Predictions of a model fitted to DFT for materials that may not exist (not simulated directly):

Within ML-r2SCAN+U, the (10-2) surface of MoP2O7 (space group P21/c) is found to have a surface formation energy of 0.89 J/m2.
AgH22C26S2N5 (space group P21/c) was studied in ML-r2SCAN+rVV10, where its electron effective mass equals 6.0 m0.
Within ML-r2SCAN+rVV10, AlAu2Ba4GaSb2 (space group P2_1/m) is found to have an incompressibility of 35.7 GPa.
Bi(0001)/rock salt-structured NaF(001) was studied in ML-r2SCAN+rVV10 with HSE06 band edges, where its Schottky barrier to the conduction band equals 4.43 eV.
the ZrGa2/AlN(000-1) interface was studied in ML-r2SCAN with HSE06 band edges (remark: this method failed a lab check), where its Schottky barrier to the conduction band equals 2.39 eV.
CaZrO3/LaYO3, coherently strained to (001)-oriented KNbO3 was studied in an ML model of a dielectric-dependent hybrid+SOC (remark: this method failed a lab check), where its VBO (CaZrO3 relative to LaYO3) equals -0.50 eV.
AlFeLa2O6 (space group P2_1/c) (T = 300 K) was studied in ML-r2SCAN+U, where its isotope-pure lattice thermal conductivity (LTC) equals 4.8 W m-1 K-1.
Within ML-r2SCAN with HSE06 band edges, the YRh5/O-terminated diamond(001) interface (remark: this method failed a lab check) is found to have a Schottky barrier to the conduction band of 3.62 eV.